Machine-learning estimates for possibly hypothetical materials (not simulated directly):

ML-r2SCAN+rVV10 run on W(110)–TaSi2(0001) interface (remark: this method failed a lab check) finished: work of separation = 5.4 J/m²
ML-r2SCAN+rVV10 run on Hf14MgZr7Se43 (space group Cc) finished: mean electron effective mass = 0.8 electron masses
ML-r2SCAN run on HfO2 with a Sr3Ba metal gate (remark: a learned potential made the glass; this method failed a lab check) finished: effective work function = 3.2 eV
ML-r2SCAN run on Hf5Si2C3 (space group R-3m), (01-12) surface finished: surface energy = 2.0 J/m²
ML-r2SCAN run on CdMgGeO4 (space group Pnma) (remark: without LO-TO splitting) finished: highest zone-center phonon frequency = 806 cm⁻¹
ML-HSE06 run on CsK2As (space group Fm-3m), missing As atom (remark: further charges may be stable) finished: transition level above valence band (+1/0) = 1.6 eV
ML-r2SCAN+rVV10 run on RbLiS (space group P4/nmm), 300 K finished: isotopically pure lattice thermal conductivity = 2.8 W/(m K)
ML-r2SCAN+rVV10 run on BaSb2S4 (space group Cmcm) finished: hole mass = 0.5 m_e
ML-r2SCAN+rVV10 run on rhombohedral KYS2(0001) grown on trigonal SnS2(0001) (remark: this method failed a lab check) finished: work of separation = 0.3 J/m²
ML-r2SCAN run on V (space group I4/mmm), Pt as a dilute alloying solute finished: heat of solution from its element = -2.1 eV
ML-r2SCAN+rVV10 with HSE06 band edges run on Mg3Se2S (space group Cc), Al substitutional on Mg (remark: further charges may be stable) finished: transition level above valence band (+1/0) = 3.6 eV
ML-r2SCANh run on VReO4 (space group C2/m) finished: estimated band gap = 0.6 eV